# Learned estimates of DFT results for possibly hypothetical materials (not calculations)

With ML-r²SCAN, we obtain for Hg solute in Au at 600 K a grain-boundary segregation free energy ΔG_seg of -0.26 eV.
With ML-r²SCAN, we obtain for Sc solute in Ti at 900 K a grain-boundary segregation free energy ΔG_seg of -0.11 eV.
Calculations on Be in Al at 900 K with ML-r²SCAN yield a grain-boundary segregation free energy ΔG_seg of -0.37 eV.
With ML-r²SCAN, we obtain for Mg solute in Cu at 700 K a grain-boundary segregation free energy ΔG_seg of -0.45 eV.
Calculations on Cl in Ti at 550 K with ML-r²SCAN yield a grain-boundary segregation free energy ΔG_seg of -0.39 eV.
With ML-r²SCAN, we obtain for antimony in hexagonal close-packed cobalt at 850 K a grain-boundary segregation free energy ΔG_seg of -0.58 eV.
With ML-r²SCAN, we obtain for Hg in Ag at 550 K a grain-boundary segregation free energy ΔG_seg of -0.14 eV.
Calculations on Ta solute in Ni at 400 K with ML-r²SCAN yield a grain-boundary segregation free energy ΔG_seg of -0.52 eV.